Machine-learning estimates, not calculations

W migration by the interstitial mechanism in Sc2O3 (Ia-3) (bixbyite, charge 0) was studied in ML-estimated r2SCAN, where its migration barrier equals 2.28 eV. Within ML-predicted r2SCAN, Be_i diffusion in rhombohedral LAO (doubly positive) is found to have a migration barrier of 1.26 eV. The Na–vacancy pair moving on the Al sublattice in corundum aluminum oxide (net charge -5) was studied in ML-r2SCAN, where its migration barrier equals 2.49 eV. Within ML-estimated HSE06, the Ca-N pair (Ca_Hf–N_i) in monoclinic hafnia (P2_1/c, monoclinic) (remark: shallow levels aren't counted) is found to have a charge-state transition level (0/-) referenced to the VBM of 2.5 eV. Within ML-HSE06, the vacancy-F pair (Va_Se–F_i) in 2H-tungsten diselenide (P6_3/mmc, hexagonal) is found to have an Eb (Va_Se[0] + F_i[-] ⇌ (Va_Se–F_i)[-], isolated defects minus complex) of 0.77 eV. Within surrogate r2SCAN, Ni_i diffusion in 4H-silicon carbide (doubly positive) is found to have a migration barrier of 2.26 eV. The As-Ba pair (AsHf–BaZr) in monoclinic HZO (Pc, monoclinic) (ordered arrangement of the alloy atoms) was studied in ML-predicted HSE06, where its Eb (Fermi level at the host's own trapped hole's level, isolated defects minus complex) equals 0.8 eV. Within ML-predicted HSE06, the S-F pair (S_Ge–F_i) in zinc blende GeSi (F-43m, cubic) (ordered arrangement of the alloy atoms) (remark: shallow levels aren't counted) is found to have a charge-state transition level (+/-) referenced to the VBM of 1.01 eV. The vacancy-Na pair (Va_Ga–Na_i) in gallium phosphide was studied in ML-HSE06, where its Eb (Va_Ga[2-] + Na_i[+] ⇌ (Va_Ga–Na_i)[-], isolated defects minus complex) equals 1.37 eV. Within ML-predicted HSE06, the As-K pair (AsO–KSi) in α-quartz silica is found to have an Eb (As_O[+] + K_Si[+] ⇌ (As_O–K_Si)[2+], isolated defects minus complex) of 6.94 eV. Within surrogate HSE06, As on O's site next to Ta on Zr's site in monoclinic ZrO2 (P21/c) is found to have an Eb (As_O[+] + Ta_Zr[+] ⇌ (As_O–Ta_Zr)[2+], isolated defects minus complex) of 0.13 eV. Within ML-predicted HSE06, the Cl-vacancy pair (ClO–VO) in zircon-type ZrSiO4 (remark: shallow levels aren't counted) is found to have a charge-state transition level (+/-) referenced to the VBM of 5.33 eV. Within estimated HSE06, the Al-C pair (Al_Ti–C_i) in rutile titanium dioxide is found to have an Eb (Al_Ti[-] + C_i[2+] ⇌ (Al_Ti–C_i)[+], isolated defects minus complex) of 0.61 eV. The Sr-Te pair (SrLa–TeO) in hexagonal lanthana was studied in ML-HSE06 (remark: shallow levels aren't counted), where its charge-state transition level (3+/+) referenced to the VBM equals 1.34 eV. Within ML-predicted HSE06, B-site Si next to vanadium at an interstitial site in hexagonal boron nitride is found to have an Eb (Fermi energy at the conduction band edge, isolated defects minus complex) of 1.22 eV. The Ag-vacancy pair (AgCu–VO) in cuprite copper(I) oxide was studied in ML-predicted HSE06 (remark: shallow levels aren't counted), where its charge-state transition level (+/0) under the CBM equals 1.66 eV. Co_i diffusion in β-gallium(III) oxide (doubly positive) was studied in ML-predicted HSE06, where its migration barrier equals 0.38 eV. Within ML-predicted HSE06, the La-Co pair (La_Ga–Co_i) in gallium nitride (remark: shallow levels aren't counted) is found to have a charge-state transition level (3+/2+) referenced to the VBM of 0.08 eV. The Be-Sc pair (BeCe–ScCe) in ceria (cerium dioxide) (Fm-3m, cubic) was studied in ML-predicted HSE06 (remark: shallow levels aren't counted), where its charge-state transition level (-/3-) referenced to the VBM equals 1.55 eV. The S-H pair (S_O–H_i) in bixbyite indium(III) oxide (Ia-3, cubic) was studied in ML-estimated HSE06, where its Eb (S_O[6+] + H_i[+] ⇌ (S_O–H_i)[7+], isolated defects minus complex) equals -1.63 eV. The Pd–vacancy pair moving on the Pt sublattice in platinum was studied in ML-r2SCAN, where its migration barrier equals 1.45 eV. The Ga-Cu pair (Ga_Ge–Cu_i) in germanium was studied in ML-predicted HSE06, where its Eb (Fermi energy at the valence band edge, isolated defects minus complex) equals 0.41 eV. Ge on Al's site next to interstitial Fe in wurtzite AlN (P63mc) was studied in ML-estimated HSE06 (remark: shallow levels aren't counted), where its charge-state transition level (+/-) referenced to the VBM equals 4.42 eV. Within ML-estimated HSE06, the P-vacancy pair (PTi–VSr) in antiferrodistortive STO is found to have an Eb (P_Ti[+] + Va_Sr[0] ⇌ (P_Ti–Va_Sr)[+], isolated defects minus complex) of 0.24 eV.